Estimates for ideal, clean interfaces

| Formula | Theory | Work of separation [J/m²] |
|---|---|---|
| cubic SrHg(111)/tetragonal Nb5Si3(101) interface | estimated r²SCAN+rVV10 | 2.05 |